Fm-3m CoSi2(110) deposited on Fm-3m Li2O(111) / ML-r2SCAN+rVV10 with HSE06 band edges (remark: this method failed a lab check) / electron injection barrier: 5.3 eV
P6_3/mmc Ti2GaC(0001) deposited on Pn-3m Cu2O(111) / ML-r2SCAN+rVV10 with HSE06 band edges (remark: this method failed a lab check) / electron injection barrier: 0.7 eV
Fm-3m Ag(100) deposited on F-43m ZnSe(110) / ML-r2SCAN+rVV10 with HSE06 band edges (remark: this method failed a lab check) / electron injection barrier: 1.0 eV
Fm-3m NbN(100) on R-3 CaMgC2O6(21-34) / ML-r2SCAN+rVV10 with HSE06 band edges (remark: this method failed a lab check) / electron injection barrier: 1.8 eV
Fm-3m Pt(100) deposited on F-43m GaP(100), lattice match 2 / ML-r2SCAN+rVV10 with HSE06 band edges (remark: this method failed a lab check) / electron injection barrier: 1.6 eV
Fm-3m Al(111) on Fm-3m SrO(100) / ML-r2SCAN+rVV10 with HSE06 band edges (remark: this method failed a lab check) / electron injection barrier: 1.0 eV
P4/mmm TiAlN2(001) [rock salt (100)] on P42/mnm MgF2(100) / ML-r2SCAN+rVV10 with HSE06 band edges (remark: this method failed a lab check) / electron injection barrier: 1.5 eV
R32 Ni3S2(01-12) deposited on P6_3mc GaN(11-20) / ML-r2SCAN+rVV10 with HSE06 band edges (remark: this method failed a lab check) / electron injection barrier: 1.2 eV